# Learned estimates of DFT results for possibly hypothetical materials (not simulated directly)

Within ML-r2SCAN+U shifted to the HSE06 gap, Mn₂SiO₄ olivine is found to have an optical birefringence (λ → ∞) of 0.0209. RbSbP₂S₇ (C2, no. 5) was studied in ML-r2SCAN+rVV10 shifted to the HSE06 gap, where its optical birefringence (λ → ∞) equals 0.211. Within ML-r2SCAN+U+rVV10 shifted to the HSE06 gap, RbCoScCl₆ (C2, no. 5) is found to have an optical birefringence (λ → ∞) of 0.0238. Within ML-r2SCAN shifted to the HSE06 gap, Na3GaLa2S6 (C2/m) is found to have an optical birefringence (λ → ∞) of 0.116. RbGa2F6 (C2/c) was studied in ML-r2SCAN+U shifted to the HSE06 gap, where its optical birefringence (λ → ∞) equals 0.029. Within ML-r2SCAN+rVV10 shifted to the HSE06 gap, Ba₃Sn₂P₄ (C2/c, no. 15) is found to have an optical birefringence (λ → ∞) of 0.175. CaYb(CN2)Br2 (Cm) was studied in ML-r2SCAN shifted to the HSE06 gap + spin-orbit coupling, where its optical birefringence (λ → ∞) equals 0.223. Within ML-r2SCAN shifted to the HSE06 gap, Ca₂SmCu₂GaO₇ (Ima2, no. 46) is found to have an optical birefringence (λ → ∞) of 0.29.